This document contains no calculations or measurements, only machine-learned estimates of what each named method would give. Some random noise has been added.

For the best-site segregation energy of the Be-on-Si substitution at the interface that Si(100) forms with Zr$_5$Ge$_3$ (remark: an idealized interface), surrogate DFT-r2SCAN yields -2.1 eV.
Checked the surrogate DFT-r2SCAN segregation energy (final minus initial energy as the dopant leaves the semiconductor interior for the best interface site) for Si on a host lattice site at the interface between V$_3$Si and Ge(100) (remark: an idealized interface) and got -0.66 eV.
The surrogate DFT-r2SCAN result for the segregation energy per atom (most stable interface position minus a position inside the semiconductor) of one Zn atom in place of a host Si atom located at the Si$_3$Ge(001)/a-Al$_2$O$_3$ boundary (remark: an idealized interface; a learned potential made the glass) is -0.1 eV.
With exchange and correlation described by surrogate DFT-r2SCAN, the segregation energy (negative when the best interface site is more stable than a site inside the semiconductor) for a single F interstitial in the interfacial region of Ti/Si(100) (remark: an idealized interface) is -2.4 eV.
Property: interfacial segregation energy; system: a substitutional Te atom at an interface site in the TiOs/Si(111) stack (remark: an idealized interface); surrogate DFT-r2SCAN value: about -1.87 eV.
If you need the best-site segregation energy for substitutional P on the Si site at the buried interface of a-Y$_2$O$_3$-covered Si(100) (remark: an idealized interface; a learned potential made the glass), surrogate DFT-r2SCAN gives about -0.84 eV.
In the surrogate DFT-r2SCAN description of B substituting for Si at the interface of K on Si(111) (remark: an idealized interface), the interface segregation energy (lowest-energy interface site minus semiconductor bulk site) is about -0.1 eV.
Going by surrogate DFT-r2SCAN, the segregation energy per dopant atom for interstitial F at the Si(110) face beneath a layer of Pb (fcc) (remark: an idealized interface) should be about -2.5 eV.
The surrogate DFT-r2SCAN functional places the segregation energy (negative when the best interface site is more stable than a site inside the semiconductor) for Ru at an interstitial site at the buried interface of Al-covered Si(110) (remark: an idealized interface) at about -2.8 eV.
The surrogate DFT-r2SCAN prediction for the solute segregation energy (energy with the dopant at its preferred interface site less that with it in the semiconductor) of interstitial Pt at an interface site in the V$_3$Si/Si(110) stack (remark: an idealized interface) is about -2.66 eV.
Surrogate DFT-r2SCAN | a single O interstitial at the interface that Si$_3$Ge(001) forms with a-Ga$_2$O$_3$ (remark: an idealized interface; a learned potential made the glass) | segregation energy per dopant atom | about -0.6 eV
The surrogate DFT-r2SCAN functional places the segregation energy for the Hf interstitial at the buried interface of Hf$_2$Ni (relaxed from COD 1524523)-covered Si(100) (remark: an idealized interface) at about -3.21 eV.
For an extra N atom between lattice sites placed at the YSi-on-SiGe(100) interface (remark: an idealized interface), the segregation energy per dopant atom expected from surrogate DFT-r2SCAN is -2.73 eV.
Question: For an interstitial Cl atom at the RuO$_2$ (rutile type)/Si(110) interface (remark: an idealized interface), what is the bulk-to-interface transfer energy (dopant energy at the best interface site minus that in the semiconductor) in surrogate DFT-r2SCAN? Answer: -4.7 eV.
